{"formula": "orthorhombic Mn4TePd12Rh2", "sg": "Fmmm", "xc": "ML-r2SCAN meta-GGA", "cohesive energy [eV/atom]": 4.24}
{"formula": "CaCoGa3", "sg": "I4mm", "xc": "ML-r2SCAN meta-GGA", "cohesive energy [eV/atom]": 3.41}
{"formula": "orthorhombic TiNi3O2", "sg": "Immm", "xc": "ML-r2SCAN meta-GGA", "cohesive energy [eV/atom]": 5.27}
{"formula": "trigonal MoTlRbCl6", "sg": "P-31c", "xc": "ML-r²SCAN+rVV10", "cohesive energy [eV/atom]": 3.31}
{"formula": "trigonal NiCuLa4Ca2", "sg": "P3", "xc": "ML-r2SCAN meta-GGA", "cohesive energy [eV/atom]": 3.63}
{"formula": "rhombohedral GaRhPtLa", "sg": "R3m", "xc": "ML-r2SCAN meta-GGA", "cohesive energy [eV/atom]": 5.43}
{"formula": "triclinic PbTlAsS4", "sg": "P-1", "xc": "ML-r²SCAN+rVV10", "cohesive energy [eV/atom]": 3.39}
{"formula": "monoclinic Zn3TlRbI8", "sg": "C2/m", "xc": "ML-r²SCAN+rVV10", "cohesive energy [eV/atom]": 2.30}
{"formula": "trigonal Ca2SrRaO4", "sg": "P3_121", "xc": "ML-r2SCAN meta-GGA", "cohesive energy [eV/atom]": 5.22}
{"formula": "YCu7Au13", "sg": "P-3c1", "xc": "ML-r2SCAN meta-GGA", "cohesive energy [eV/atom]": 3.76}
{"formula": "tetragonal Ti3Mn2N5", "sg": "P4/nmm", "xc": "ML-r2SCAN meta-GGA", "cohesive energy [eV/atom]": 5.84}
{"formula": "monoclinic ordered La3PTe1.5Se0.5", "sg": "C2", "xc": "ML-r²SCAN+rVV10", "cohesive energy [eV/atom]": 5.52}
{"formula": "triclinic BiSn2Ni3NbO10", "sg": "P1", "xc": "ML-r2SCAN meta-GGA", "cohesive energy [eV/atom]": 5.06}
{"formula": "monoclinic Bi6C2AsPo3", "sg": "C2/m", "xc": "ML-r2SCAN meta-GGA", "cohesive energy [eV/atom]": 3.02}
{"formula": "tetragonal ScMnN", "sg": "P4/mmm", "xc": "ML-r2SCAN meta-GGA", "cohesive energy [eV/atom]": 5.26}
{"formula": "monoclinic CuPd2La2", "sg": "C2/m", "xc": "ML-r2SCAN meta-GGA", "cohesive energy [eV/atom]": 4.62}
{"formula": "orthorhombic IrLaGe2", "sg": "Cmcm", "xc": "ML-r2SCAN meta-GGA", "cohesive energy [eV/atom]": 5.60}
{"formula": "tetragonal Zr5Ti4Ge", "sg": "P4/mmm", "xc": "ML-r2SCAN meta-GGA", "cohesive energy [eV/atom]": 5.26}
{"formula": "EuRu5", "sg": "Pnma", "xc": "ML-r2SCAN meta-GGA", "cohesive energy [eV/atom]": 5.53}
{"formula": "tetragonal Rh5Pd2V6Ti2", "sg": "I4/mmm", "xc": "ML-r2SCAN meta-GGA", "cohesive energy [eV/atom]": 5.33}
{"formula": "monoclinic YCeNa2Te4", "sg": "P2/m", "xc": "ML-r²SCAN+rVV10", "cohesive energy [eV/atom]": 4.19}
{"formula": "monoclinic NiCoU", "sg": "Cm", "xc": "ML-r2SCAN meta-GGA", "cohesive energy [eV/atom]": 5.13}
{"formula": "tetragonal Ta12AgO12", "sg": "P4/mmm", "xc": "ML-r2SCAN meta-GGA", "cohesive energy [eV/atom]": 7.35}
{"formula": "Sc2IF5", "sg": "Pbam", "xc": "ML-r²SCAN+rVV10", "cohesive energy [eV/atom]": 5.53}
{"formula": "Cd2GaIn3Te8", "sg": "R-3m", "xc": "ML-r²SCAN+rVV10", "cohesive energy [eV/atom]": 2.77}
{"formula": "orthorhombic Ca5GeSb2", "sg": "Pnma", "xc": "ML-r²SCAN+rVV10", "cohesive energy [eV/atom]": 3.63}
{"formula": "tetragonal In7La", "sg": "P4/mmm", "xc": "ML-r2SCAN meta-GGA", "cohesive energy [eV/atom]": 2.84}
{"formula": "CsRu(CN)3", "sg": "R3m", "xc": "ML-r²SCAN+rVV10", "cohesive energy [eV/atom]": 5.89}
{"formula": "monoclinic Ag3Mg2Ge", "sg": "P2/m", "xc": "ML-r2SCAN meta-GGA", "cohesive energy [eV/atom]": 2.73}
{"formula": "tetragonal ScCo2Ti", "sg": "P4/mmm", "xc": "ML-r2SCAN meta-GGA", "cohesive energy [eV/atom]": 4.95}
{"formula": "cubic PdN2", "sg": "Pa-3", "xc": "ML-r²SCAN+rVV10", "cohesive energy [eV/atom]": 4.25}
{"formula": "hexagonal Li8GaGe7Au8", "sg": "P6_3/mmc", "xc": "ML-r2SCAN meta-GGA", "cohesive energy [eV/atom]": 3.27}